| Compound | Symmetry | System | Functional | ΔE for site exchange of a nearby atom pair [eV] |
|---|---|---|---|---|
| intermetallic UNiAl₄ | P6̄2m | pair of Al_Ni and Ni_Al antisite defects, charge: 0 | ML-r²SCAN | 1.21 |
| SrPo13Bi6Pb3 | P21/c | Bi and Po on each other's sites, charge: 0 | ML-r²SCAN | 0.04 |
| YRhB4 | Pbam | B and Rh on each other's sites, charge: 0 | ML-r²SCAN | 2.90 |
| intermetallic Sr₃Ta₁₁ | Immm | pair of Ta_Sr and Sr_Ta antisite defects, charge: 0 | ML-r²SCAN | 2.69 |